Rough figures, taken from calculations and perturbed at random.

In this work, the association energy for neutral pair from neutral constituents (positive = bound) for a vacancy of Ge next to a vacancy of Ge in diamond-cubic Ge (Fd-3m) (remark: v_Ge–v_Ge(0) may not be converged) at the approximate HSE06 hybrid DFT level is about 2.2 eV.
Within approximate HSE06 hybrid DFT, the transition level ε(0/-1) measured down from the CBM for the vacancy–arsenic complex (V_Ge–As_Ge) in diamond-cubic germanium comes to 0.6 eV.
We report the approximate LDA (Quantum ESPRESSO, on a learned potential's structure) ΔE_seg per defect for a Σ27(115) grain boundary in Ir with P in hole 1 as about -2.84 eV.
Our approximate r2SCAN meta-GGA estimate of the E(solute at interface) − E(solute in bulk Si0.75Ge0.25) for Si0.75Ge0.25 on (110) Si with Al substitution for either Ge or Si at the interface (0.6×10¹⁴ per cm²) (remark: the alloy is an ordered stand-in) is 0.0 eV.
The conduction band offset E_c(Hg0.6875Mg0.3125S0.9375Se0.0625) − E_c(ZnS0.4375Te0.5625) obtained with approximate HSE06 with spin–orbit coupling for the ZnTe0.5625S0.4375/Hg0.6875Mg0.3125S0.9375Se0.0625 heterojunction grown on InP(110) is about -1.1 eV.
